ML estimates (not calculations).

We ran ML-r2SCAN, from the Fermi surface on WSAl2 (#139) and found that its average plasma frequency ωp is 2.8 eV. We ran ML-DFT (r2SCAN) on the Li-Ag-Cd compound Li2Ag5Cd5 (#119) and found that its free-carrier plasma frequency is 7.1 eV. When the La-Ga-Zn compound La2Ga3Zn6 (#25) is calculated with ML-DFT (r2SCAN), the free-carrier plasma frequency is 3.7 eV. We ran ML-DFT (r2SCAN) on the Y-Co-Al compound YCoAl5 (#123) and found that its free-carrier plasma frequency is 4.6 eV. When lanthanum palladium silicide (La6PdSi5) (#65) is calculated with ML-DFT (r2SCAN), the free-carrier plasma frequency is 1.9 eV. When Mg5Sn3O (I4/mcm) is calculated with ML-DFT (r2SCAN), the free-carrier plasma frequency is 3.6 eV. When the Mg-Rh-In compound MgRhIn (#8) is calculated with ML-DFT (r2SCAN), the free-carrier plasma frequency is 4.9 eV. When molybdenum silicide (Mo2Si) (#2) is calculated with ML-r2SCAN, from the Fermi surface, the average plasma frequency ωp is 3.5 eV. When the Th-In compound Th2In (#62) is calculated with ML-DFT (r2SCAN), the free-carrier plasma frequency is 2.9 eV. When the Al-Ir-Pd-Pt compound AlIr2Pd2Pt5 (#8) is calculated with ML-DFT (r2SCAN), the free-carrier plasma frequency is 3.5 eV. When SrEu7TeS7 (#156) is calculated with ML-r2SCAN+rVV10, the free-carrier plasma frequency is 0.5 eV. We ran ML-DFT (r2SCAN) on NdAu6Pd3 (Ibca) and found that its free-carrier plasma frequency is 4.2 eV. We ran ML-r2SCAN+rVV10 on Te3Au4SeF17 (#99) and found that its free-carrier plasma frequency is 1.5 eV. We ran ML-DFT (r2SCAN) on the Ti-Nb-Cu compound Ti6NbCu5 (#65) and found that its free-carrier plasma frequency is 2.8 eV. When lanthanum silver silicide (La2AgSi) (#38) is calculated with ML-DFT (r2SCAN), the free-carrier plasma frequency is 2.1 eV. We ran ML-DFT (r2SCAN) on FeCo2RhC (P4/mmm) and found that its free-carrier plasma frequency is 3.3 eV.